Surrogate-model predictions

Crystal, Space group, Case, Method, Migration barrier [eV]
zinc blende BAs, -, "interstitial vanadium diffusion, charge state +1", ML-estimated r2SCAN meta-GGA, 2.36
bixbyite Sc2O3, -, "Br_i migration, charge state +3", ML-r2SCAN meta-GGA, 1.9
C, Fd-3m, "Li migration by the vacancy mechanism, diamond-cubic, on C's site, paired with a vacancy of C, charge +1", ML-HSE06 hybrid DFT, 6.69
rock salt TaC, -, vacancy-assisted diffusion of substitutional Mg on Ta sites, ML-predicted r2SCAN meta-GGA, 4.53
rock salt TiN, -, vacancy-assisted diffusion of substitutional Sb on N sites, surrogate r2SCAN meta-GGA, 3.88
orthorhombic Si2N2O, -, "C_i migration, charge state -2", ML-predicted r2SCAN meta-GGA, 1.92
polar orthorhombic HfO2, -, "vacancy-assisted diffusion of substitutional Fe on Hf sites, charge state 0", estimated r2SCAN meta-GGA, 2.74
wurtzite BeO, -, "Ru_i migration, charge state +1", estimated HSE06 hybrid DFT, 1.61
zinc blende GaAs, -, "Fe_i migration, charge state 0", estimated r2SCAN meta-GGA, 0.55
TaN, P-6m2, "Au migration by the vacancy mechanism, WC-type, on N's site, paired with a vacancy of N", ML-estimated r2SCAN meta-GGA, 4.79
diamond-cubic Ge, -, "Br_i migration, charge state +3", ML-estimated r2SCAN meta-GGA, 1.63
Ga2O3, C2/m, "W migration by the vacancy mechanism, β-phase, on Ga's site, paired with a vacancy of Ga, charge 0", ML-predicted r2SCAN meta-GGA, 2.98